* Ca₄SnTe₈ (No. 166): ML-r²SCAN+rVV10 E_coh 3.6 eV atom⁻¹